Approximate values: calculated results with some random noise added.

System: C on O's site next to interstitial H in HfO2 (Pca21) (remark: C_O–H_i(+5) may not be converged); functional: approximate DFT-r2SCAN; ε(3+/5+) − E_v: about 1.6 eV.
In approximate HSE06 with spin–orbit coupling, the barrier height for holes going from the first layer to the second layer associated with a cadmium telluride/Zn0.3125Cd0.125Mg0.5625Te heterostructure, pseudomorphic on CdTe(001) is about 0.29 eV.
With the approximate DFT-r2SCAN functional, the upper bound for the barrier height of long-range 3-D migration for S(i) migration in ordered ferroelectric hafnium zirconate (q=+2) works out to 2.24 eV.
Within approximate DFT-r2SCAN, the energy to transfer the dopant from the Si0.5Ge0.5 interior to the interface for interstitial Cl at the Si0.5Ge0.5/Si(111) interface (at a coverage of 0.65 × 10¹⁴ atoms cm⁻²) (remark: the alloy is an ordered stand-in) comes to 0.02 eV.
[approximate DFT-HSE06] The metastable E_c − ε(3-/2-) for a vacancy of O next to a vacancy of O in HfO2 (Pca21) is about 1.01 eV.
At the approximate DFT-r2SCAN level, the segregation energy relative to bulk silicon for a substitutional Mg impurity (Ge or Si site) at the Si0.5Ge0.5-on-Si(001) interface (at a coverage of 0.84 × 10¹⁴ atoms cm⁻²) (remark: the alloy is an ordered stand-in) is -0.40 eV.
The approximate DFT-r2SCAN functional places the peak energy of the highest guest-atom jump for Si migration by the vacancy mechanism in GeO2 (P42/mnm, rutile, on Ge's site, paired with a vacancy of Ge, charge -4) at 1.5 eV.
For H(i) migration in hexagonal lanthanum sesquioxide (q=+1), the upper bound for the barrier height of long-range 3-D migration expected from approximate DFT-r2SCAN is 0.57 eV.
The approximate DFT-r2SCAN functional places the lowest total energy found for defects 3.23 Å apart minus that of the nearest pair in the +2 charge state for S(N)–Si(Ga) in wurtzite gallium mononitride (P63mc, hexagonal) at about -0.15 eV.
